Neither calculated nor measured, every value below is a machine-learned model's estimate of what the named method would find. Some random noise has been added.

The ML-r2SCAN number for the segregation energy per dopant atom of one As atom in place of a host Si atom located at the SiGe(110)/Pd boundary (remark: an idealized interface) is about -0.6 eV.
Next is Ge containing a single Cu interstitial attached to the Al2V cluster, where ML-HSE06 puts the neutral-interstitial binding energy at 2.8 eV.
Checked the ML-r2SCAN+rVV10 relaxed work of separation (cost per unit area of detaching the film, with the impurity on the more favourable face) for a layer of Pb(111) on a substrate of CrB-type NbB(010) with Zr at a dose of 1.1e15 cm^-2 sandwiched between them (remark: this method has passed no lab check, and failed one on pairs that react) and got about 2.8 J/m².
The ML-r2SCAN data give the segregation energy (minimum dopant energy over interface sites minus its energy within the semiconductor) for the N-on-Ge substitution where ZrSi (FeB type) meets Ge(111) (remark: an idealized interface) as -3.6 eV.
We report the ML-HSE06 neutral-state binding energy for the nearest-neighbour configuration of one Ni atom in place of a host Si atom and interstitial B in Si as about 3.63 eV.
This section concerns monoclinic HfO2 with the Br_O substitutional defect sitting right next to the B_i defect, whose defect-pair binding energy (all species neutral, positive for attraction) in ML-HSE06 is -0.9 eV.
If ML-HSE06 is used for SiGe, ordered as zinc blende (the real alloy is random) containing the Sr-on-Si substitution and a single Ta atom replacing Ge as nearest neighbours, the resulting neutral-state binding energy is 2.8 eV.
